Estimated by a model fitted to DFT

[ML-estimated HSE06] θ-Al2O3, complex of a Ca atom occupying an Al site and Mn on the Al site: neutral binding energy = 1.72 eV